Estimates, from a fitted model

Columns: ML-estimated lattice thermal conductivity [W/(m K)]; ML-estimated microhardness [GPa]
Ba₆Na₆Ce₃Al₆P₁₆ 1.70 3.7
Ca₀.₄₅Eu₀.₄₅Fe₄Sb₁₂ 1.43 4.0
ZnTe3SGa2 3.60 2.8
NaSmO₂ 3.90 4.5
TiCoAs 15.3 7.5
FeSiRu2 9.2 8
EuPd₂Si₁.₉₇Ge₀.₀₃ 5.01 5.0
RuGe₀.₀₈Sb₂Te₀.₉₂ 1.41 3.3
Ru₃C 7.0 9
K5SiP3 0.76 1.8
Sr₀.₉₄Fe₄Sb₉.₆₆₄As₂.₄₁₆ 1.72 4.6
Ba₀.₉₂Fe₃.₀₆Rh₀.₉₄Sb₁₂.₀₄ 1.58 4.5
CuNiTe₂ 2.47 1.9
Ba₆ZrNi₄As₈ 1.82 3.6
NbGaPt2 1.54 4.0
Rb₃TaTe₄ 0.51 0.76